Properties predicted by machine learning (not first-principles results):

| Crystal | Method | Remark | VBM of Hg0.375Mg0.625Se relative to Hg0.375Zn0.625Te [eV] |
|---|---|---|---|
| Mg0.625Hg0.375Se/Zn0.625Hg0.375Te interface on a (110) MgSe substrate | ML-HSE06 with spin–orbit coupling | this method failed a lab check | -1.34 |